non-crystalline ZrO2-La2O3-TiO2 (23.8 mol% TiO2 and 19 mol% La2O3, balance ZrO2) by ML-r²SCAN (remark: a learned potential made the glass) => dielectric constant κ (static) 24.4
non-crystalline Sb52S40As8 by ML-r²SCAN (remark: a learned potential made the glass) => dielectric constant κ (static) 27.3
amorphous Si84Ti16 oxynitride with 10% N by ML-r²SCAN (remark: a learned potential made the glass) => dielectric constant κ (static) 5.38
amorphous Si58Al18Zr14Ta10 oxide by ML-r²SCAN (remark: a learned potential made the glass) => dielectric constant κ (static) 6.50